These calculated values have been blurred a little, so none is exact.

Approximate r2SCAN+rVV10 with HSE06 band edges | MoTeSe on WSSe | conduction-band edge of MoTeSe above that of WSSe | -1.03 eV
In the case of the (H_i–F_i) defect complex in IGZO (No. 10, an ordered alloy) (remark: F_i can rearrange into a lower defect), the binding energy of the complex (positive means attraction) for Fermi level at the conduction band minimum from approximate DFT-HSE06 is 0.57 eV.
Applied to the (Sr_Zr–N_O) defect complex in baddeleyite (zirconia), approximate DFT-HSE06 gives the metastable trap depth Ec − Et (4+/3+) as about 4.3 eV.
Evaluating the binding energy of the complex (positive means attraction) for neutral pair from neutral constituents for the (Nb_W–N_S) defect complex in 2H-tungsten disulfide with approximate DFT-HSE06 gives 0.22 eV.
In the approximate DFT-HSE06 description of the interface of Ge on Si(111), the conduction-band edge of Ge above that of Si is 0.40 eV.
With approximate r2SCAN+rVV10 with HSE06 band edges, the valence-band edge of La2Hf2O7 above that of Li2Te for a Fd-3m La2Hf2O7(110)/Fm-3m Li2Te(110) heterostructure is -2.23 eV.
For reference, the approximate r2SCAN with HSE06 band edges p-SBH for diamond(111) covered by Ta2Si (remark: this method failed its lab check) is about 1.23 eV.
Note on an I41/amd TbAsO4(100)/P63mc CdSe(10-10) heterostructure (remark: 4f levels left out): valence-band edge of TbAsO4 above that of CdSe with approximate r2SCAN+rVV10 with HSE06 band edges is about -3.85 eV.
Using approximate DFT-r2SCAN, we find that the trap level Et − Ev (-/2-) for the (Va_B–Mg_B) defect complex in hexagonal boron nitride (remark: Mg_B–v_B(-1) has rearranged away from the named sites; Mg_B–v_B(-2) may not be converged; Mg_B–v_B can rearrange into a lower defect) is about 2.43 eV.
Note that the approximate DFT-r2SCAN migration barrier Em in the [0 0 1] direction for Ge diffusing interstitially in zircon-type ZrSiO4 (No. 141, neutral charge state) is 0.32 eV.
When the (Va_Zn–N_O) defect complex in wurtzite zinc oxide (No. 186) (remark: N_O–v_Zn can rearrange into a lower defect) is treated with approximate DFT-HSE06, the binding energy of the complex (positive means attraction) for neutral pair from neutral constituents is about 2.3 eV.
The value we adopt for the approximate r2SCAN (VASP, relaxed) energy of segregation from the bulk of the In-on-Si defect in atomic layer 3 (site 2, next to 4 Si atoms) of the Si/amorphous Ti0.50Si0.50 junction, sample 26 is -1.16 eV.
Property: p-SBH; system: Nb3Au2 on AlSb(001) (remark: this method failed its lab check); approximate r2SCAN with HSE06 band edges value: 0.2 eV.
Approximate DFT-r2SCAN | As_Ge or As_Si at the Si0.5Ge0.5/Ge(001) heterointerface (1.55×10¹⁴ per cm²) (remark: the alloy is an ordered stand-in) | impurity segregation energy (interface minus bulk Si0.5Ge0.5) | 0.0 eV
With approximate DFT-r2SCAN, the binding energy of the complex (positive means attraction) for F_i (q = 0) + F_i (q = 0) → (F_i–F_i) (q = 0) for the (F_i–F_i) defect complex in quartz (silica) (No. 154) (remark: the host may rearrange around F_i–F_i(0); F_i can rearrange into a lower defect) is about 2.03 eV.
Q: What is the approximate DFT-HSE06 binding energy of the complex (positive means attraction) for neutral pair from neutral constituents for the (H_i–Mg_Ga) defect complex in zincblende gallium phosphide? A: 2.51 eV.
